A fitted model's guesses for known or invented materials (not first-principles results)

| Compound | Method | Interfacial energy [J/m²] |
|---|---|---|
| ZrVSi/InGaP2 (001) | ML-r2SCAN meta-GGA | -0.38 |
| VP/Si (111), with interfacial Te | ML-r2SCAN meta-GGA | 1.53 |
| Sc3RuC4/Si (100) | ML-r2SCAN meta-GGA | 0.26 |
| Co2Si/Si (111), with interfacial S | ML-r2SCAN meta-GGA | 0.28 |
| NbB2/diamond (100) | ML-r2SCAN meta-GGA | 4.27 |
| Fe3Si/Si (100), with interfacial Ir | ML-r2SCAN meta-GGA | 1.64 |
| NiBi2/GaN (000-1) | ML-r2SCAN meta-GGA | 1.44 |
| Pb/AlGaN2 (000-1) | ML-r2SCAN meta-GGA | 1.84 |
| TaSi2/Ge (110) | ML-r2SCAN meta-GGA | 1.51 |
| Pd3Pb/AlAs (001) | ML-r2SCAN meta-GGA | 0.29 |
| AuPb2/AlSb (001) | ML-r2SCAN meta-GGA | 0.48 |
| Hf2Pd/Ge (111) | ML-r2SCAN meta-GGA | 0.18 |
| Au/GaP (110) | ML-r2SCAN meta-GGA | 0.74 |
| HfW2/In2AsP (001) | ML-r2SCAN meta-GGA | 0.23 |
| Yb/6H-SiC (0001) | ML-r2SCAN meta-GGA | 1.08 |
| Ni5Ga3/CdTe (110) | ML-r2SCAN meta-GGA | 1.10 |